Machine-learning estimates, not calculations

When hexagonal BaAg5 (10-10) grown on cubic Nb3Sn (110) is calculated with ML-predicted r2SCAN+rVV10, the ideal work of separation (W_sep) is 2.9 J m⁻². We ran ML-predicted r2SCAN+rVV10 on NaTl-type LiGa (111) grown on cubic TaIr3 (100) and found that its ideal work of separation (W_sep) is 3.8 J m⁻². We ran ML-predicted r2SCAN+rVV10 on hexagonal NbN (10-11) grown on tetragonal Ba2Nb5O9 (001) and found that its ideal work of separation (W_sep) is 2.3 J m⁻². When trigonal Ti3O (10-11) grown on WC-type MoP (10-11) is calculated with ML-predicted r2SCAN+rVV10, the ideal work of separation (W_sep) is 4.2 J m⁻². When ferroelectric orthorhombic HfO2 (100) grown on rhombohedral BaSnF6 (10-10) is calculated with ML-predicted r2SCAN+rVV10, the ideal work of separation (W_sep) is 1.3 J m⁻². We ran ML-predicted r2SCAN+rVV10 on tetragonal NbPd3 (001) grown on tetragonal Hf2Ge (112) and found that its ideal work of separation (W_sep) is 4 J m⁻². When orthorhombic YSi (001) grown on cubic MgAu (110) is calculated with ML-predicted r2SCAN+rVV10, the ideal work of separation (W_sep) is 1.7 J m⁻². We ran ML-predicted r2SCAN+rVV10 on Cmcm La3TaO7(100) on I4/mmm Sr2ZnN2(001) and found that its ideal work of separation (W_sep) is 1.1 J m⁻².